Crystal & Space group & System & Method & Result \\
\hline
Sr2LaInS4 (111) & P2/m & from the bulk band edges & ML-r²SCAN+rVV10 & ionization energy 3.28 eV \\
Ca4La2AlFeN2 & P4/mmm & - & ML-DFT (r2SCAN) & predicted band gap 0.00 eV \\